Estimated by a model fitted to DFT

## polar orthorhombic HfO2 (space group Pca2_1), nearest-neighbor Co_i–N_i pair
surrogate DFT-HSE06 results
remark: shallow levels aren't counted
transition level ε(4+/3+) measured from the VBM: 1.55 eV

## HfO4Zr (space group Pc), nearest-neighbor Al_Hf–N_i pair, an ordered alloy
ML-predicted DFT-HSE06 results
remark: shallow levels aren't counted
transition level ε(2+/+) measured down from the CBM: 3.87 eV

## wurtzite OZn (space group P6_3mc), nearest-neighbor Nb_Zn–V_Zn pair
ML-predicted DFT-HSE06 results
pairing energy (Nb_Zn^{3+} + V_Zn^{-} → (Nb_Zn–V_Zn)^{2+}, energy cost of separating the pair): 2.22 eV

## CaF2 (space group Fm-3m), nearest-neighbor C_F–Re_Ca pair
estimated DFT-HSE06 results
remark: shallow levels aren't counted
transition level ε(2−/3−) measured from the VBM: 9.16 eV

## zinc blende InP, nearest-neighbor Ga_In–V_P pair
ML-predicted DFT-HSE06 results
remark: shallow levels aren't counted
transition level ε(3+/+) measured from the VBM: 0.25 eV

## HfSiO4 (space group I41/amd), Ge on Hf's site next to Nb on Si's site
surrogate DFT-HSE06 results
pairing energy (neutral defects, energy cost of separating the pair): 0.67 eV

## alpha-GaN, nearest-neighbor V_N–Mn_i pair
ML-DFT-HSE06 results
remark: shallow levels aren't counted
transition level ε(2+/+) measured from the VBM: 1.76 eV

## orthorhombic F3Y, interstitial tungsten (W_i) diffusion, 6+ charge state
ML-estimated DFT-HSE06 results
migration barrier: 2.56 eV